- V6Ti2TaSbP2 (P3m1, #156): ML-r2SCAN meta-GGA largest spin moment within a sphere 0.42 μB
- Cs3LaF7 (Cm): ML-r2SCAN meta-GGA electron density of states mass 11.4 m_e
- CoPt2Zr2YSb4 (Cc, #9): ML-r2SCAN meta-GGA density 9.03 g/cm³
- AlCa9Cs13H34 (P-1, #2): ML-r2SCAN meta-GGA r2SCAN gap without the coupling 3.21 eV
- ordered AuSn0.5Si0.5 (R-3m, #166): ML-r2SCAN meta-GGA cohesive energy with spin-orbit coupling 3.67 eV/atom
- Ca3AsN (Pnma, #62): ML-r²SCAN shifted to the HSE06 gap onset of direct absorption at 1 per μm 1.88 eV
- PdRh3Ca2Sb4 (P-4m2, #115): ML-r2SCAN meta-GGA interband ε2 (3 eV) 6.50
- LaCeSe2S (P-1): ML-r2SCAN meta-GGA estimated gap slope with log volume 4.22 eV
- Hf3Ti3Y2 (Pmm2): ML-r2SCAN meta-GGA volume 22.7 Å³ per atom
- Pt13AgGa2Ta2Sr2 (I4mm, #107): ML-r2SCAN meta-GGA states at the Fermi level 0.366 per eV per atom
- AlCaF5 (C2/c, #15), calculated at 300 K: ML-r2SCAN meta-GGA lattice thermal conductivity in 100 nm grains 3.62 W/(m K)
- Pt2Ir2Th (I4/mmm, #139): ML-r2SCAN meta-GGA cohesive energy 7.09 eV/atom
- TiTeSe4 (C2/m): ML-r²SCAN+rVV10 distance to the next valence band 0.800 eV
- (10-11)-oriented LuBO3 surface (R-3c, #167), from the bulk band edges: ML-HSE06 hybrid DFT electron affinity 0.83 eV
- GaCu3 (Pm-3m, #221): ML-DFT (PBEsol) size of the spin polarisation at Fermi level 5.8 %
- AgS2 (R-3m, #166): ML-r²SCAN+rVV10 interband ε2 (2 eV) 2.92
- cubic TiN(100)/orthorhombic Si2N2O(100): ML-r²SCAN+rVV10 with HSE06 band edges (remark: this method failed a lab check) hole barrier 3.05 eV
- Ga4RhNi3La2 (P-4m2, #115): ML-r2SCAN meta-GGA sunlight absorbed by an opaque piece 38.0 %
- Ru3Pt4YLa2 (P-4m2, #115): ML-r2SCAN meta-GGA cohesive energy with spin-orbit coupling 5.72 eV/atom
- RuW3 (P-62c, #190): ML-r2SCAN meta-GGA elastic constant (C13) 214 GPa
- Sc3Co4Si4 (Immm): ML-r2SCAN meta-GGA interband ε2 (1 eV) 29.1
- La2Nd9B9O30 (C2/m), at 300 K: ML-r2SCAN meta-GGA lattice thermal conductivity 2.00 W/(m K)
- Ni2FeRe (P-1, #2): ML-r2SCAN meta-GGA states at the Fermi level 0.75 per eV per atom
- Sc3Tl3Gd10O24 (R-3, #148): ML-r2SCAN meta-GGA Young's modulus 147 GPa
- InNiF6 (P-1, #2): ML-r²SCAN+U gap slope with pressure -1 meV/GPa
- Zr8InSiPd3Pb3 (I4/mmm, #139): ML-r2SCAN meta-GGA resistivity times mean free path along worst axis 39.9 ×10⁻¹⁶ Ω m²
- CdAg2GeO2S2 (C2, #5): ML-r²SCAN with spin–orbit coupling valence spin splitting coefficient α 0.1682 eV Å
- Ni2V2ScMgF15 (P21/c, #14): ML-r²SCAN+U magnon bandwidth 7.8 meV
- Ru2MnO6 (Pbcn, #60): ML-r²SCAN+U estimated least direct gap slope with log volume 2.40 eV
- Rb4ScPu3S8 (R-3m): ML-r²SCAN+rVV10 highest phonon frequency 297 cm-1
- CoRbCl3 (P63/mmc, #194), calculated at 300 K: ML-r²SCAN+U+rVV10 lattice thermal conductivity 1.26 W/(m K)
- BiGa5Zn6 (P2/m, #10): ML-r2SCAN meta-GGA states at Fermi level with spin-orbit coupling 0.308 per eV per atom